Estimated by a model fitted to DFT

{"formula": "ordered zinc-blende In0.5Ga0.5As", "sg": "#115", "case": "nickel interstitial migration, charge state +2", "xc": "ML-estimated r2SCAN", "migration barrier [eV]": 0.56}